Estimated by a model fitted to DFT

Q: What does ML-estimated hybrid DFT (HSE06) give for a vacancy of Zr next to interstitial Be in monoclinic ZrO2 (P21/c) (remark: shallow levels aren't counted)?
A: The transition level above valence band (0/-2) is 1.52 eV.

Q: What does ML-hybrid DFT (HSE06) give for calcium on the silicon site adjacent to an iron interstitial defect in low quartz (silica) (remark: shallow levels aren't counted)?
A: The transition level above valence band (+2/+1) is 0.63 eV.